Machine-learning estimates, not calculations

B<sub>27</sub>-TiB(001) grown on proustite Ag<sub>3</sub>AsS<sub>3</sub>(11-20) by ML-r2SCAN+rVV10 (remark: this method failed a lab check: work of separation) -> work of interfacial separation 3.1 J/m²
C15 ScNi<sub>2</sub>(100) grown on monoclinic ZnSiO<sub>3</sub>(110) by ML-r2SCAN+rVV10 (remark: this method failed a lab check: work of separation) -> work of interfacial separation 2.5 J/m²
cubic SrHg(100) grown on cubic Ar(110) by ML-r2SCAN+rVV10 (remark: this method failed a lab check: work of separation) -> work of interfacial separation 0.1 J/m²
P-421m BaS3(101) on P-3m1 Mg3Sb2(10-11) by ML-r2SCAN+rVV10 -> work of interfacial separation 0.6 J/m²
monoclinic HfTe<sub>3</sub>(001) grown on hexagonal Tm(0001) by ML-r2SCAN+rVV10 -> work of interfacial separation 2.1 J/m²
orthorhombic AlGaN<sub>2</sub>(100) [wurtzite (11-20)] grown on rhombohedral NaNO<sub>3</sub>(10-11) by ML-r2SCAN+rVV10 -> work of interfacial separation 0.8 J/m²
cubic InP(100) grown on orthorhombic BaB<sub>2</sub>Se<sub>6</sub>(001) by ML-r2SCAN+rVV10 -> work of interfacial separation 0.3 J/m²
orthorhombic W<sub>2</sub>C(010) grown on orthorhombic SrCaGe(001) by ML-r2SCAN+rVV10 (remark: this method failed a lab check: work of separation) -> work of interfacial separation 2.2 J/m²